Learned estimates of DFT results for possibly hypothetical materials:

We ran ML-r2SCAN and r2SCAN+rVV10 on AsOS in I41/a and found that its static εr is 8.0.

We ran ML-HSE06 on lithium at the cadmium position in orthorhombic CsHoCdTe3 in Cmcm (remark: further charges may be stable; 4f levels left out) and found that its E(0/-1) - E_VBM is 0.07 eV.

We ran ML-r2SCAN on rhombohedral Sn4Se3O in R-3m and found that its electrical resistivity at 300 K is 87 μΩ-cm.

When the β-AlGaO3/β-Al0.75In0.25GaO3 heterojunction on a (010) β-Al0.5Ga1.5O3 substrate is calculated with an ML model of a dielectric-dependent hybrid+SOC (remark: this method failed a lab check), the conduction-band offset (second layer minus the first layer) is -0.63 eV.

We ran ML-r2SCAN+rVV10 on a TiN (001) coating on zircon-structured YVO4 (110) (remark: this method failed a lab check) and found that its ideal work of separation is 1.03 J/m².

When Si (001) with a TiIr overlayer, with La segregation is calculated with ML-r2SCAN, the specific interface energy γi is 0.26 J/m².

When the In0.25Al0.1875Ga0.5625As/Al0.3125Ga0.6875P heterojunction on a (110) GaAs substrate is calculated with ML-HSE06+SOC (remark: this method failed a lab check), the valence-band offset (first layer minus the second layer) is 0.55 eV.

We ran ML-r2SCAN on a crystalline Nb3HfC4 gate electrode on amorphous Al2O3 (remark: a learned potential made the glass; this method failed a lab check) and found that its EWF is 3.99 eV.

When a tetragonal CuAu (001)/trigonal Hf2N2S (01-11) Schottky contact is calculated with ML-r2SCAN+rVV10 with HSE06 band edges (remark: this method failed a lab check), the Schottky barrier height for electrons is 0.26 eV.

When an interstitial sodium atom in monoclinic HfO2 in P21/c is calculated with an ML model of the study of a defect (r2SCAN, against HSE06's band edges) (remark: further charges may be stable), the energy of formation of the defect with the Fermi energy at the gap centre, in the growth limit that favours it is 1.23 eV.

When cubic Ti4CN3 in Pm-3m is calculated with ML-r2SCAN, the direction-averaged coefficient of linear thermal expansion (CLTE) at 300 K is 6.9 ×10⁻⁶ K⁻¹.

When monolayer BiOCl on PdTe2 is calculated with ML-r2SCAN+rVV10 with HSE06 band edges (remark: this method failed a lab check), the Schottky barrier height for electrons is 0.11 eV.

When non-crystalline SiO2–Al2O3–K2O (62.1 mol% SiO2, 19.3 mol% Al2O3, 18.6 mol% K2O) is calculated with ML-r2SCAN+rVV10 (remark: a learned potential made the glass), the ΔEf is -2.95 eV per atom.

We ran ML-r2SCAN on Cs4PbO4 in P-1 and found that its G-modulus is 8.7 GPa.

When non-crystalline P8Te59Se33 (at.%) is calculated with ML-r2SCAN with HSE06's shift (remark: a learned potential made the glass; this method failed a lab check), the estimated Tauc-plot optical bandgap is 0.64 eV.

We ran ML-r2SCAN+rVV10 with HSE06 band edges on Ca(111) on La2O3(0001) (A-type sesquioxide structure) and found that its Schottky barrier height for electrons is 0.77 eV.

When orthorhombic NaVO3 in Cmcm is calculated with ML-r2SCAN, the electron effective mass is 3.5 m0.

We ran ML-HSE06 on monoclinic C13H9ClO4 in P21 and found that its estimated electronic band gap is 3.52 eV.

When bilayer InSiTe3 is calculated with ML-r2SCAN+rVV10 (remark: this method failed a lab check), the W_sep is 0.260 J/m².

When GdTeCl in P4/nmm is calculated with ML-r2SCAN+rVV10, the electron effective mass is 0.47 m0.

We ran ML-r2SCAN+rVV10 on tetragonal Nd2CoNiH2 in P-4m2 and found that its bulk modulus B is 81 GPa.

We ran ML-r2SCAN with HSE06 band edges on AlGaN2 (10-10) with a Cr3Si overlayer (remark: this method failed a lab check) and found that its Schottky barrier height for electrons is 1.72 eV.

We ran ML-r2SCAN on rhombohedral Zn2Fe16Sn in R3m and found that its ħω_p is 4.14 eV.

When Hg0.5Zn0.5S/GaAs0.125P0.875 on GaAs(001) is calculated with ML-HSE06+SOC (remark: this method failed a lab check), the conduction-band offset (second layer minus the first layer) is 0.82 eV.